Neural-network predictions for real and hypothetical materials (not first-principles results):

With ML-r2SCAN meta-GGA, we obtain for CuScTi4 (space group P4/mmm) a resistivity ρ at 300 K of 70 micro-ohm cm.